a-Se-P-Te (28 at.% P and 22 at.% Te, balance Se) | ML-r2SCAN+rVV10 (remark: a learned potential made the glass) | gravimetric density: 4.3 g/cm³
1L WSe2 on a TaS2 electrode | ML-r2SCAN+rVV10 with HSE06 band edges (remark: this method failed a lab check) | electron injection barrier: 1.9 eV